Neural-network predictions for real and hypothetical materials:

1. HfNi/amorphous HfO2 interface: ML-r2SCAN (remark: a learned potential made the glass) unrelaxed work of separation 3.53 J/m^2
2. TiVW2 (Immm), (100) surface: ML-r2SCAN E_vac − E_F 3.91 eV
3. Ba2In2Sr (P-3m1): ML-r2SCAN bulk modulus K 19.6 GPa
4. non-crystalline H4P96 (density 2.312 g/cm³): ML-r2SCAN+rVV10 (remark: a learned potential made the glass) formation energy E_f 0.19 eV/atom